Estimates, from a fitted model

# ML-estimated heat of formation [eV per atom]; ML-estimated polycrystalline shear modulus [GPa]
BaWO3 -2.6 90
VNi₂IO₇ -1.4 41
AgGa₂ -0.04 22
Cu₀.₉Sb₀.₁ -0.02 43
trigonal Ni(AlH₄)₂ [P3̄m1] -0.02 23
trigonal SrH₂O₂ [P3̄m1] -2.0 19
Br3C 0.00 4.9
KMgN -0.45 33